Estimated by a model fitted to DFT

At the ML-predicted r²SCAN+rVV10 level, a film of monoclinic Hf₂Te (001) on antifluorite Na₂Te (110) (remark: this method failed a lab check: work of separation) shows an interface separation energy of 0.47 J m-2.

At the ML-predicted r²SCAN+rVV10 level, Pm-3m RuAl(111) on Fm-3m Pt(100) shows an interface separation energy of 4.95 J m-2.

According to ML-predicted r²SCAN+rVV10, a film of tetragonal PtS (110) on rhombohedral CuGaO₂ (01-12) has an interface separation energy of 0.75 J m-2.

According to ML-predicted r²SCAN+rVV10, a film of cubic TaIr₃ (111) on monoclinic Pd₅B₂ (100) has an interface separation energy of 4.35 J m-2.

According to ML-predicted r²SCAN+rVV10, a film of cubic Ca₃BiN (110) on cubic Ca₃SnO (110) has an interface separation energy of 2.24 J m-2.

At the ML-predicted r²SCAN+rVV10 level, Fd-3m Fe3O4(100) on P-1 Nb2Se9(001) (remark: this method failed a lab check: work of separation) shows an interface separation energy of 0.78 J m-2.

At the ML-predicted r²SCAN+rVV10 level, Pnma Ni3B(010) on I4/mcm Fe2B(101) shows an interface separation energy of 4.68 J m-2.

At the ML-predicted r²SCAN+rVV10 level, a film of cubic FeCo (110) on tetragonal Cr₅B₃ (001) shows an interface separation energy of 5.64 J m-2.

According to ML-predicted r²SCAN+rVV10, a Ta (110) coating on Mo₂B (101) (remark: this method has passed no lab check, and failed one on pairs that react) has a work of interfacial separation per unit area of 5.33 J m-2.

According to ML-predicted r²SCAN+rVV10, a film of monoclinic PbTi₃O₇ (100) on perovskite YScO₃ (100) has an interface separation energy of 1.49 J m-2.

According to ML-predicted r²SCAN+rVV10, a film of cubic HfRu (111) on tetragonal CuGaS₂ (103) (remark: this method failed a lab check: work of separation) has an interface separation energy of 2.98 J m-2.

At the ML-predicted r²SCAN+rVV10 level, a film of cubic LaZn (111) on rock-salt KF (100) (remark: this method failed a lab check: work of separation) shows an interface separation energy of 0.44 J m-2.

At the ML-predicted r²SCAN+rVV10 level, a film of tetragonal Nb₅Se₄ (110) on orthorhombic AlO₂H (100) (remark: this method failed a lab check: work of separation) shows an interface separation energy of 0.42 J m-2.

At the ML-predicted r²SCAN+rVV10 level, a film of cubic BaNbO₃ (110) on trigonal IrGe₄ (10-11) shows an interface separation energy of 1.22 J m-2.

At the ML-predicted r²SCAN+rVV10 level, a film of orthorhombic CoGe₂ (110) on hexagonal Ba₄Ta₂O₉ (10-10) (remark: this method failed a lab check: work of separation) shows an interface separation energy of 0.9 J m-2.

According to ML-predicted r²SCAN+rVV10, a film of orthorhombic BiTi₈O₇ (010) on orthorhombic Li₂PdO₂ (001) (remark: this method failed a lab check: work of separation) has an interface separation energy of 1.58 J m-2.

At the ML-predicted r²SCAN+rVV10 level, a film of orthorhombic Nb₂C (100) on SnSe (010) (Cmcm) (remark: this method failed a lab check: work of separation) shows an interface separation energy of 2.17 J m-2.

According to ML-predicted r²SCAN+rVV10, I4/mmm Sr2TiO4(110) on Fm-3m ScN(100) has an interface separation energy of 0.73 J m-2.

According to ML-predicted r²SCAN+rVV10, a film of hexagonal ZrNi₃ (0001) on cubic CdTe (111)A (remark: this method failed a lab check: work of separation) has an interface separation energy of 1.7 J m-2.

At the ML-predicted r²SCAN+rVV10 level, a film of trigonal IrGe₄ (0001) on hexagonal Ru (0001) shows an interface separation energy of 3.65 J m-2.

At the ML-predicted r²SCAN+rVV10 level, a film of hexagonal Ru (10-10) on tetragonal Zr₂Ni (101) shows an interface separation energy of 5 J m-2.

At the ML-predicted r²SCAN+rVV10 level, a film of L12 VIr₃ (100) on cuprite Cu₂O (110) (remark: this method failed a lab check: work of separation) shows an interface separation energy of 3.27 J m-2.

According to ML-predicted r²SCAN+rVV10, a film of hexagonal NbAu₂ (11-20) on orthorhombic NiGe (101) has an interface separation energy of 3.34 J m-2.

At the ML-predicted r²SCAN+rVV10 level, a film of cubic La (111) on zircon-type ZrSiO₄ (100) (remark: this method failed a lab check: work of separation) shows an interface separation energy of 1.65 J m-2.